Estimates, from a fitted model

For each compound: ML-estimated formation enthalpy [eV/atom]; ML-estimated Young's modulus [GPa]; ML-estimated volume per atom V₀ [Å³]; ML-estimated bulk modulus B [GPa]
La₈O₁₇Pd₆S is -2.66, 141, 14.86, 130
Nb2O2(S2O5)(SO3)2 is -1.80, 42.3, 14.62, 20
NaTaH6 is -0.10, 47.7, 9.19, 32
Pt₂S₆ is -0.31, 71, 19.19, 42
PbZr₄ is -0.33, 109, 22.8, 100
Na₃O₆Ti is -1.88, 70, 12.76, 52
Br₉InSn₃ is -0.90, 19.4, 32.0, 17
TmO2 (Fm-3m) is -3.39, 204, 11.76, 190
AuNa is -0.28, 38.4, 21.2, 39
CaCl₆Ti is -2.10, 23.1, 27.2, 14
MgO₄Se is -1.67, 111, 12.03, 62
CaFH is -2.46, 95, 13.22, 62
Ag₄O₄Ti (P1̄) is -1.18, 41.1, 14.68, 72
CMg3 is -0.01, 89, 16.95, 65
In1.41Pd0.59 is -0.44, 105, 21.0, 90
Mo₀.₃₂Pt₁.₆₈ is -0.16, 244, 15.02, 280
I₃Sr is -1.56, 19.4, 42.9, 17
As₉MoRe₃ is -0.19, 247, 16.90, 170
SiTc is -0.49, 300, 13.27, 220
Co₃Nb (Pmmn) is -0.17, 255, 12.27, 220
Cl₇CsDy₂ is -2.58, 26.8, 29.6, 21
AsBa₂S₆Y is -1.70, 57, 26.0, 45
AlF₂ is -3.18, 52, 13.49, 33
Cu0.94Fe2.06O4 is -1.48, 163, 10.49, 160
TaC2 is -0.33, 527, 9.69, 320
Br₃Sc is -1.99, 25.9, 30.5, 15
CeC is -0.47, 103, 18.91, 90
Sb₆Se₁₀Si is -0.29, 38.9, 26.8, 34
Al5Be6 is -0.02, 161, 12.01, 100
Mn₂Rh₂Se₇ is -0.58, 100, 19.32, 79
BeFe₂O₄ is -2.08, 220, 9.59, 190
TaN0.788Al0.1391 is -1.03, 334, 11.84, 300